Estimates, from a fitted model

For each compound: ML-estimated highest optical mode frequency [cm⁻¹]; ML-estimated bulk modulus [GPa]; ML-estimated Debye temperature [kelvin]
ZrTiS$_{3}$, 370 69 360
Cs$_{8}$H$_{20}$Mo$_{3}$, 1700 12.1 156
AlSe, 440 30.1 243
Sr$_{2}$NaI$_{0.94}$Cl$_{0.06}$O$_{6}$, 750 88 400
Cs$_{3}$PO$_{4}$, 1000 32.1 189
KB$_{3}$O$_{5}$, 1600 35.6 451
Ag$_{3}$BiS$_{3}$, 310 32.2 134
Y$_{2}$BaMnO$_{6}$, 700 138 433
RbTaCS, 940 62 251
PrYFe6AgGe8, 320 125 392
Rb$_{0.2}$Na$_{1.8}$S$_{5}$ (Pnma), 490 16.7 234
Sr2Al0.52Ni0.48Te0.91O6, 810 143 440
CrGeO$_{2}$, 650 126 474
CaCe$_{2}$Zn$_{5}$ (Cmcm), 200 53 245
Si$_{0.53}$Ge$_{0.47}$, 450 87 474
Ga$_{2}$BaO$_{4}$, 810 82 356
MnCoBi$_{2}$O$_{6}$, 640 111 313
BaYGeH, 810 44.8 264
TmScO$_{3}$, 670 176 511
Br$_{0.6}$Cl$_{0.4}$F, 640 9.6 145
Pb2MnWO6, 790 110 288
Sn0.5Cr0.5O2, 780 207 575
CaIr$_{0.38}$Rh$_{0.62}$O$_{3}$, 680 167 424
Li$_{4}$YbRh, 380 29.4 217
Ba(OAg)$_{2}$, 500 67 202
Fe$_{2}$W$_{3}$O$_{8}$, 780 154 381
C9SeF5, 2000 10.8 212
CuAsCe, 220 81 291
K$_{6}$NbPt$_{3}$I$_{23}$, 210 12.5 104
Co$_{0.8}$Ni$_{2.2}$P$_{2}$O$_{8}$, 1100 113 558
Ag$_{3}$PtS$_{3}$F, 440 58 162
Cs$_{3}$NO$_{4}$, 1300 23.5 146